Surrogate-model predictions

When I_{O}-In_{Hf} in monoclinic hafnium dioxide (P21/c) is calculated with ML-predicted hybrid DFT (HSE06) (remark: shallow levels aren't counted), the transition level above valence band (+6/+4) is 0.4 eV.
When Lu_{Al}-W_{Al} in corundum (aluminium oxide) is calculated with surrogate hybrid DFT (HSE06) (remark: shallow levels aren't counted), the transition level above valence band (0/-1) is 6.36 eV.
When Ti_{Zr}-H_{i} in zircon (ZrSiO4) is calculated with surrogate hybrid DFT (HSE06) (remark: shallow levels aren't counted), the transition level above valence band (+1/0) is 3.33 eV.
We ran ML-predicted hybrid DFT (HSE06) on Hf_{Si}-V_{N} in β-trisilicon tetranitride (remark: shallow levels aren't counted) and found that its transition level above valence band (-1/-2) is 4.34 eV.
We ran ML-predicted hybrid DFT (HSE06) on C_{i}-Si_{i} in low quartz (silicon(IV) oxide) (remark: shallow levels aren't counted) and found that its transition level above valence band (-1/-2) is 7.24 eV.
We ran surrogate hybrid DFT (HSE06) on Te on Si's site next to interstitial Cu in diamond cubic Si (Fd-3m) (remark: shallow levels aren't counted) and found that its transition level above valence band (+2/+1) is 0.32 eV.
We ran estimated hybrid DFT (HSE06) on Sc_{Ga}-Ta_{Ga} in wurtzite gallium mononitride (P63mc) (remark: shallow levels aren't counted) and found that its transition level above valence band (+1/0) is 2.97 eV.
When Al_{Zr}-Br_{O} in monoclinic hafnium zirconate (HfZrO4) (Pc) (alloy in an ordered configuration) is calculated with ML-hybrid DFT (HSE06) (remark: shallow levels aren't counted), the transition level above valence band (+2/0) is 1.07 eV.
When C_{N}-Mn_{Al} in wurtzite aluminium nitride (P63mc) is calculated with ML-estimated hybrid DFT (HSE06) (remark: shallow levels aren't counted), the transition level above valence band (-1/-2) is 3.82 eV.
We ran ML-estimated hybrid DFT (HSE06) on S_{Si}-S_{Si} in 4H-carborundum (remark: shallow levels aren't counted) and found that its transition level above valence band (+3/+2) is 0.56 eV.
We ran surrogate hybrid DFT (HSE06) on C on O's site next to interstitial N in monoclinic ZrO2 (P21/c) (remark: shallow levels aren't counted) and found that its transition level above valence band (+5/+3) is 2.13 eV.
When Re_{In}-Si_{In} in zinc-blende indium monophosphide is calculated with surrogate hybrid DFT (HSE06) (remark: shallow levels aren't counted), the transition level above valence band (+3/+2) is 0.34 eV.
We ran ML-hybrid DFT (HSE06) on Co_{C}-Ti_{C} in cubic diamond (carbon) (remark: shallow levels aren't counted) and found that its transition level above valence band (+2/+1) is 0.58 eV.
We ran ML-hybrid DFT (HSE06) on W on B's site next to interstitial Cu in BN (F-43m) (remark: shallow levels aren't counted) and found that its transition level above valence band (0/-1) is 5.08 eV.
When F_{O}-Ge_{Al} in rhombohedral perovskite lanthanum aluminum oxide is calculated with surrogate hybrid DFT (HSE06) (remark: shallow levels aren't counted), the transition level above valence band (0/-1) is 5.29 eV.
When Re_{La}-Sn_{La} in hexagonal lanthanum(III) oxide (P-3m1) is calculated with ML-hybrid DFT (HSE06) (remark: shallow levels aren't counted), the transition level above valence band (+5/+4) is 1.55 eV.